Properties predicted by machine learning for real and hypothetical materials (not calculations).

According to ML-r2SCAN, the Ag(Fe) alloy at 700 K has a grain-boundary segregation free energy ΔG_seg of -0.10 eV.
According to ML-r2SCAN, K in Ag at 650 K has a grain-boundary segregation free energy ΔG_seg of -0.81 eV.
At the ML-r2SCAN level, the Rh(Co) alloy at 750 K shows a grain-boundary segregation free energy ΔG_seg of -0.18 eV.
At the ML-r2SCAN level, the Pt(O) alloy at 900 K shows a grain-boundary segregation free energy ΔG_seg of -0.46 eV.
According to ML-r2SCAN, the N impurity in Au at T = 900 K has a grain-boundary segregation free energy ΔG_seg of -0.29 eV.
At the ML-r2SCAN level, Sb solute in hcp Co at 700 K shows a grain-boundary segregation free energy ΔG_seg of -0.59 eV.
At the ML-r2SCAN level, the Pd(Rh) alloy at 450 K shows a grain-boundary segregation free energy ΔG_seg of -0.11 eV.
At the ML-r2SCAN level, the W(Sn) alloy at 500 K shows a grain-boundary segregation free energy ΔG_seg of -1.55 eV.
According to ML-r2SCAN, the Ag(Sr) alloy at 500 K has a grain-boundary segregation free energy ΔG_seg of -0.94 eV.
According to ML-r2SCAN, Co in Ti at 400 K has a grain-boundary segregation free energy ΔG_seg of -0.66 eV.
According to ML-r2SCAN, Ga in Cu at 900 K has a grain-boundary segregation free energy ΔG_seg of -0.22 eV.
According to ML-r2SCAN, Ca in Pt at 450 K has a grain-boundary segregation free energy ΔG_seg of -0.89 eV.
At the ML-r2SCAN level, the Al(As) alloy at 750 K shows a grain-boundary segregation free energy ΔG_seg of -0.47 eV.
According to ML-r2SCAN, the Cu(Sc) alloy at 650 K has a grain-boundary segregation free energy ΔG_seg of -0.81 eV.
According to ML-r2SCAN, the Au(Ti) alloy at 550 K has a grain-boundary segregation free energy ΔG_seg of -0.14 eV.
At the ML-r2SCAN level, F in Ag at 750 K shows a grain-boundary segregation free energy ΔG_seg of -0.59 eV.
According to ML-r2SCAN, Re in Cu at 450 K has a grain-boundary segregation free energy ΔG_seg of -0.27 eV.
At the ML-r2SCAN level, the Pd(Na) alloy at 550 K shows a grain-boundary segregation free energy ΔG_seg of -0.25 eV.
At the ML-r2SCAN level, the Al(Cd) alloy at 550 K shows a grain-boundary segregation free energy ΔG_seg of -0.38 eV.
According to ML-r2SCAN, O in Al at 550 K has a grain-boundary segregation free energy ΔG_seg of -0.33 eV.
At the ML-r2SCAN level, Ru in Pd at 550 K shows a grain-boundary segregation free energy ΔG_seg of -0.17 eV.
According to ML-r2SCAN, the Ta(Zr) alloy at 900 K has a grain-boundary segregation free energy ΔG_seg of -0.51 eV.
According to ML-r2SCAN, the Ni(Si) alloy at 400 K has a grain-boundary segregation free energy ΔG_seg of -0.43 eV.
At the ML-r2SCAN level, the Ti(Pb) alloy at 750 K shows a grain-boundary segregation free energy ΔG_seg of -0.34 eV.